The ML-estimated lattice thermal conductivity κ_L of SrHg2As2 is close to 0.63 W m⁻¹ K⁻¹.